Estimated by a model fitted to DFT

Fm-3m Al(100) on I4mm Pb2ZrTiO6(110) [perovskite (100)]
functional: ML-r²SCAN+rVV10
remark: this method failed a lab check: work of separation
work of separation: 1.47 J/m²

zirconium diboride (10$\bar{1}$1) covered by cubic lanthanum(110)
functional: ML-r²SCAN+rVV10
work of separation: 2.77 J/m²

R-3 BaSnF6(10-10) on P63mc AlN(11-20)
functional: ML-r²SCAN+rVV10
work of separation: 2 J/m²

lithium(110) on a carbon(110) (diamond type) substrate
functional: ML-r²SCAN+rVV10
remark: this method failed its lab check
work of separation: 2.53 J/m²

cubic cadmium selenide (111)A covered by Bi$_{4}$Se$_{3}$(0001)
functional: ML-r²SCAN+rVV10
remark: this method failed a lab check: work of separation
work of separation: 0.4 J/m²

BaZrN$_{2}$(001) covered by Ti$_{5}$Al$_{2}$C$_{3}$(0001)
functional: ML-r²SCAN+rVV10
remark: this method failed a lab check: work of separation
work of separation: 0.94 J/m²

dicobalt boride (101) covered by actinium dihydride (110)
functional: ML-r²SCAN+rVV10
work of separation: 1.99 J/m²

gallium(III) selenide (010) covered by palladium(110)
functional: ML-r²SCAN+rVV10
remark: this method failed a lab check: work of separation
work of separation: 2.13 J/m²

Fd-3m HfW2(100) on P6/mmm LaGa2(0001)
functional: ML-r²SCAN+rVV10
work of separation: 3.86 J/m²

ruthenium dioxide (100) covered by ruthenium aluminide (100)
functional: ML-r²SCAN+rVV10
work of separation: 3.74 J/m²

Bi$_{2}$TeO$_{6}$(110) covered by Mg$_{4}$Nb$_{2}$O$_{9}$(0001)
functional: ML-r²SCAN+rVV10
work of separation: 1.47 J/m²

LaAsTe(100) covered by Ba$_{3}$In$_{2}$O$_{6}$(001)
functional: ML-r²SCAN+rVV10
work of separation: 1.12 J/m²

RbLaO$_{2}$(0001) covered by copper(100)
functional: ML-r²SCAN+rVV10
remark: this method failed a lab check: work of separation
work of separation: 0.47 J/m²

Fd-3m LuIr2(100) on Pm-3m TiRe(110)
functional: ML-r²SCAN+rVV10
work of separation: 4.89 J/m²

strontium telluride (100) covered by cadmium bromide (0001) [4H polytype]
functional: ML-r²SCAN+rVV10
work of separation: 0.25 J/m²

Cmc21 MoP2(111) on P42/mnm IrO2(101)
functional: ML-r²SCAN+rVV10
work of separation: 2.75 J/m²